ML estimates for known or invented materials (not simulated directly):

When Pt4Pd2P7 [C2/m, No. 12] is calculated with ML-DFT-r2SCAN, the plasma frequency ωp is 2.89 eV.
We ran ML-r2SCAN+rVV10 with HSE06 band edges on a Pd(111) coating on HfO2(001) (tetragonal zirconia structure) and found that its electron Schottky barrier is 2.37 eV.
We ran ML-DFT-r2SCAN on Cu6TiW [Amm2, No. 38] and found that its formation energy per atom is 0.07 eV/atom.
When the (001) surface of CuSi [Immm] is calculated with ML-DFT-PBEsol, the surface energy σ is 1.02 J m-2.
When amorphous In17P83 is calculated with ML-r2SCAN+rVV10 (remark: a learned potential made the glass), the E-modulus is 52.0 GPa.
We ran ML-r2SCAN+rVV10 with HSE06 band edges on CuPd(110) on CaWO4(112) (scheelite structure) and found that its electron Schottky barrier is 1.68 eV.
We ran ML-DFT-r2SCAN on triclinic CaSi2O5 and found that its static εr is 9.3.
We ran ML-r2SCAN with HSE06 band edges on germanium at the bismuth position in Ga7BiO12 [P-1, No. 2] (Δμ at the growth limit of lowest defect ΔHf) (remark: further charges may be stable) and found that its formation energy for EF in the middle of the band gap is 1.57 eV.
We ran ML-r2SCAN+rVV10 on C13H8ClF2NO [P-1, No. 2] and found that its formation energy per atom is -0.22 eV/atom.
When LiSr2Cl5 (31-3) [Cm, No. 8] is calculated with ML-r2SCAN+rVV10, the surface energy σ is 0.36 J m-2.
When the Pt3Cr/a-ZrO2 interface is calculated with ML-DFT-r2SCAN (remark: a learned potential made the glass; this method failed a lab check), the effective metal work function is 4.81 eV.
We ran ML-DFT-r2SCAN on SrSc3(AlO3)4 [R32, No. 155] (remark: without LO-TO splitting) and found that its ω_max(Γ) is 731 cm⁻¹.
When the (10-11) surface of TiSi2 [P6222] is calculated with ML-DFT-r2SCAN, the work function φ is 4.62 eV.
When SiO2(101) [P41212] grown on SrZrO3(100) [Pm-3m] is calculated with ML-r2SCAN+rVV10 with HSE06 band edges, the VBM of SiO2 relative to SrZrO3 is -1.78 eV.
We ran an ML model of a dielectric-dependent hybrid + SOC on the KTaxNb1−xO3 (x = 0.5)–AgNbO3 heterointerface on a (001) PrScO3 substrate (remark: this method failed a lab check) and found that its VBM of KTa0.5Nb0.5O3 relative to AgNbO3 is -0.69 eV.
We ran ML-r2SCAN+rVV10 on glassy 66.7ZrO2·11.1Al2O3·22.2PbO (remark: a learned potential made the glass) and found that its E-modulus is 100 GPa.
When glassy 85.7GeO2·14.3B2O3 is calculated with ML-DFT-r2SCAN (remark: a learned potential made the glass), the dielectric constant κ (static) is 5.13.
We ran ML-DFT-HSE06 on Mg2Pb3O8 [C2/m, No. 12] and found that its predicted band gap Eg is 2.25 eV.
We ran ML-r2SCAN+rVV10 on Pm-3m ScAl3(100) on P-3m1 CaZn2P2(10-11) (remark: this method failed a lab check) and found that its separation work is 1.12 J m-2.
We ran ML-DFT-r2SCAN on a CrSi/AlGaAs2(001) stack and found that its interface energy is 1.88 J m-2.
We ran ML-r2SCAN+rVV10 with HSE06 band edges on the Td-MoTe2/single-layer WSi2N4 junction (remark: this method failed a lab check) and found that its electron Schottky barrier is 1.68 eV.
When antisite zinc on the selenium sublattice in CdZnSe2 [P-4m2, No. 115] is calculated with ML-r2SCAN+rVV10 with HSE06 band edges (remark: further charges may be stable), the (0/-1) charge transition level above the VBM is 1.93 eV.
We ran ML-DFT-r2SCAN on Ti2Pd3Pt4 [C2/m] and found that its shear elastic modulus is 87 GPa.
When a Zr2Rh/6H-SiC(0001) stack is calculated with ML-r2SCAN with HSE06 band edges (remark: this method failed a lab check), the electron Schottky barrier is 0.88 eV.